## Ir<sub>4</sub>YP<sub>12</sub> [P2/m]
ML-r²SCAN results
resistivity at 300 K: 108 μΩ cm

## F-43m BN(100)/Cmcm CaPtO<sub>3</sub>(010) heterointerface
ML-r2SCAN+rVV10 with HSE06 band edges results
valence offset (film less substrate): 0.7 eV

## amorphous (B<sub>2</sub>O<sub>3</sub>)<sub>0.447</sub>(Al<sub>2</sub>O<sub>3</sub>)<sub>0.388</sub>(Na<sub>2</sub>O)<sub>0.107</sub>(ZrO<sub>2</sub>)<sub>0.058</sub>
ML-r2SCAN with HSE06's shift results
remark: a learned potential made the glass; this method failed a lab check
estimated Tauc gap: 6.3 eV

## HgCaZn2O4 [P-3m1]
ML-r2SCAN+rVV10 results
estimated band gap: 1.5 eV

## Si(111)/Rh<sub>2</sub>Ge interface
ML-r2SCAN with HSE06 band edges results
remark: this method failed a lab check
electron barrier: 0.6 eV

## TbI2 [R3m]
ML-r2SCAN+D4 results
shear modulus: 12 GPa

## BaTeO2(SO4) [Ibam]
ML-r²SCAN results
static dielectric constant: 13

## Pb<sub>4</sub>Ir<sub>2</sub>Sn<sub>2</sub>NiS<sub>2</sub>O<sub>19</sub> [P1], for T = 300 K
ML-r2SCAN+U results
isotopically pure lattice thermal conductivity: 1.0 W/(m K)

## BeNi<sub>3</sub>O<sub>4</sub> [I-42m]
ML-r²SCAN results
static dielectric constant: 9

## HgAg<sub>2</sub>Au [Pmma]
ML-r²SCAN results
bulk modulus: 98 GPa

## SiO<sub>2</sub>/HfO<sub>2</sub> (amorphous, oxide dipole layer with Ga/In = 75/25)
ML-r²SCAN results
remark: a learned potential made the glass; this method failed a lab check; the HfO2 is largely crystalline
threshold shift: 0.05 V

## amorphous Hf62La24Ge14 oxide
ML-r2SCAN+rVV10 results
remark: a learned potential made the glass
formation energy: -3.5 eV/atom

## Ba2YFe2AlO7 [Ima2], Ba migration by the vacancy mechanism, charge: 2, path: the easiest
ML-r2SCAN+U on a learned potential's paths results
migration barrier: 1.4 eV

## amorphous Ca56B44 oxide
ML-r2SCAN with HSE06's shift results
remark: a learned potential made the glass; this method failed a lab check
estimated Tauc gap: 6.1 eV

## In<sub>4</sub>Sb<sub>2</sub>S<sub>9</sub> [P2<sub>1</sub>/m], (0 1 1) slab, from the bulk band edges
ML-r²SCAN results
ionization potential: 5.7 eV

## TaSnBiO<sub>6</sub> [P6<sub>3</sub>22]
ML-r²SCAN results
bulk modulus: 148 GPa